Approximate values from a learned model for materials that may not exist (not first-principles results):

Al<sub>0.9375</sub>Ga<sub>0.0625</sub>As<sub>0.5</sub>P<sub>0.5</sub>/AlGaP (Al content 12.5%) heterojunction on Al<sub>0.1875</sub>Ga<sub>0.8125</sub>P(001) by ML-HSE06+SOC (remark: this method failed a lab check) => valence-band edge of Al<sub>0.9375</sub>Ga<sub>0.0625</sub>As<sub>0.5</sub>P<sub>0.5</sub> above that of Al<sub>0.125</sub>Ga<sub>0.875</sub>P -0.1 eV
AlGaN<sub>2</sub>(0001) contacted by WIr<sub>3</sub> by ML-r²SCAN with HSE06 band edges (remark: this method failed a lab check) => barrier height Φ<sub>Bn</sub> 2.4 eV
Ga<sub>2</sub>MgGeN<sub>4</sub>(230) surface [Pmn2<sub>1</sub>] by ML-DFT-r2SCAN => ionization energy 5.3 eV
TiRh7 [Fm-3m] by ML-DFT-r2SCAN => ρ(300 K) 9 uOhm cm
BiGdO<sub>3</sub> [Pnma] by ML-HSE06, on the structure from r²SCAN+U => electronic dielectric constant 5.0
monolayer h-BN on NbC(100) by ML-r²SCAN+rVV10 => work per unit area to rigidly separate the interface 0.4 J m-2
MoGdO<sub>4</sub>F(31-2) surface [C2/m], from the bulk band edges by ML-DFT-HSE06 => ionization energy 9.4 eV
GaAg<sub>2</sub>BS<sub>4</sub> [I-4], Ag<sub>Ga</sub> center by ML-DFT-HSE06 (remark: further charges may be stable) => (0/1-) acceptor level above the valence band 0.6 eV
La12Ru3PtRh2 [R-3c] by ML-DFT-r2SCAN => ΔE<sub>f</sub> -0.5 eV/atom
Mo(110)/NiGe(210) (MnP type) by ML-r²SCAN+rVV10 (remark: this method failed a lab check) => W<sub>sep</sub> 3.5 J m-2
Pd(001)/ZnO(11−20) (wurtzite type) by ML-r²SCAN+rVV10 (remark: this method failed a lab check) => W<sub>sep</sub> 1.6 J m-2
Sc<sub>4</sub>C<sub>3</sub> [I-43d], Be<sub>Sc</sub> center by ML-r²SCAN with HSE06 band edges (remark: further charges may be stable) => (0/1-) acceptor level above the valence band 0.0 eV
InAlP (In content 37.5%)/In<sub>0.25</sub>Al<sub>0.75</sub>As<sub>0.5625</sub>Sb<sub>0.4375</sub> heterojunction on In<sub>0.6875</sub>Ga<sub>0.3125</sub>P(001) by ML-HSE06+SOC (remark: this method failed a lab check) => valence-band edge of In<sub>0.375</sub>Al<sub>0.625</sub>P above that of In<sub>0.25</sub>Al<sub>0.75</sub>As<sub>0.5625</sub>Sb<sub>0.4375</sub> -1.0 eV
Mg-doped Ru at 900 K by ML-DFT-r2SCAN => free energy change per solute atom on segregation from the bulk to grain boundaries -0.6 eV
Cu<sub>2</sub>In<sub>3</sub>HfCa<sub>4</sub>Si<sub>4</sub> [Fmm2] by ML-DFT-r2SCAN => free-carrier plasma frequency 3.0 eV
WIn<sub>4</sub>O<sub>5</sub> [C2/m] by ML-DFT-r2SCAN => shear modulus 20 GPa